Rough figures, taken from calculations and perturbed at random

formula	system	functional	result
low quartz (SiO2)	Al on Si's site next to S on O's site	approximate HSE06	neutral-state association energy 2.18 eV
germanium	substitutional S on the Ge site and a single Ge vacancy on neighbouring sites	approximate HSE06	transition level below conduction band (0/-1) 0.38 eV